# Estimates from a network trained on simulations for possibly hypothetical materials

| Formula | Space group | Case | Theory | Remark | Result |
|---|---|---|---|---|---|
| orthorhombic O6SrW2 | Pnma | - | ML-DFT-r2SCAN | - | predicted band gap 0.00 eV |
| rhombohedral AuCa2Ni4 | R-3m | - | ML-DFT-r2SCAN | - | shear modulus of elasticity 41.7 GPa |
| TiW(110) [bcc (110)] on cubic TaN(100), coincidence cell 2 | - | - | ML-r²SCAN+rVV10 | this method failed a lab check | work of separation per unit area 3.95 J/m2 |
| tetragonal ClGe2O3Sm | P4/nmm | - | ML-r²SCAN+rVV10 | 4f levels left out | predicted band gap 1.87 eV |
| orthorhombic K2P2Si | Ibam | potassium monovacancy | ML-DFT-HSE06 | further charges may be stable | acceptor ionization energy (0/1-) 0.18 eV |
| rhombohedral Hf3Li2Te7 | R3 | - | ML-r²SCAN+rVV10 | - | shear modulus of elasticity 18.5 GPa |
| BaO2(001) on a ScAlCO(01-12) substrate | - | - | ML-r²SCAN+rVV10 with HSE06 band edges | - | barrier height for holes going from BaO2 to ScAlCO -2.39 eV |
| monoclinic Ba3P3Si | P21/c | (0 0 1)-oriented surface, from the bulk band edges | ML-r²SCAN+rVV10 | - | ionization energy 2.60 eV |
| La4Ho2Al5In | I4/mmm | - | ML-DFT-r2SCAN | - | intrinsic resistivity at 300 K 94 μΩ cm |
| fluorite-type SrF2(111) with a Mo(110) overlayer | - | - | ML-r²SCAN+rVV10 with HSE06 band edges | - | barrier height ΦBn 2.86 eV |
| ScV2O4 | Fd-3m | - | ML-DFT-PBEsol | - | bulk elastic modulus 194 GPa |
| amorphous Al66B19Si15 | - | - | ML-DFT-r2SCAN | a learned potential made the glass | E_form 0.11 eV per atom |
| junction between AlSb and InSb0.5625P0.4375, (001) orientation, at the in-plane lattice constant of In0.3125Ga0.6875Sb | - | - | ML-HSE06 + spin-orbit coupling | this method failed a lab check | barrier height for holes going from AlSb to InP0.4375Sb0.5625 -0.11 eV |
| rhombohedral Li3S8SnY3 | R-3m | - | ML-DFT-r2SCAN | - | r2SCAN electronic dielectric constant 5.57 |
| BaSnF6(11-20) on TiTe2(0001) | - | - | ML-r²SCAN+rVV10 | this method failed a lab check | work of separation per unit area 0.21 J/m2 |
| K2LiCu2IrCl8 | P-3m1 | - | ML-r²SCAN+rVV10 | - | predicted band gap 1.67 eV |
| ScRh3/AlP(001) stack | - | - | ML-r²SCAN with HSE06 band edges | this method failed a lab check | barrier height ΦBn 0.56 eV |
| tetragonal Se4SnTl2Zn | I-42m | substitutional barium on the tin site | ML-DFT-HSE06 | further charges may be stable | (1+/0) thermodynamic transition level above the valence band edge 0.12 eV |
| amorphous Zr66Hf20P14 oxide | - | - | ML-r²SCAN+rVV10 | a learned potential made the glass | Young's modulus 122 GPa |
| tetragonal AsBa2F2SbTe2 | P4mm | - | ML-DFT-r2SCAN | without LO-TO splitting | highest optical phonon frequency at Γ 263 1/cm |
| rhombohedral MgSiO3 (magnesium metasilicate) | R-3 | substitutional silver on the magnesium site | ML-r²SCAN with HSE06 band edges | further charges may be stable | (1+/0) thermodynamic transition level above the valence band edge 1.86 eV |
| amorphous Lu50Mo50 oxide | - | - | ML-r²SCAN+rVV10 | a learned potential made the glass | E_form -2.97 eV per atom |
| Cs3YBiSb | Pmmm | - | ML-DFT-r2SCAN | - | predicted band gap 0.85 eV |
| rhombohedral AsIn2P | R3m | substitutional sulfur on the phosphorus site, Δμ at the growth limit of lowest defect ΔHf | ML-r²SCAN+rVV10 with HSE06 band edges | further charges may be stable | energy of defect formation with the Fermi level at the gap centre -0.02 eV |